Ac(OH)2Br in P21/m, #11; ML-r2SCAN+rVV10; distance to the next valence band: 0.050 eV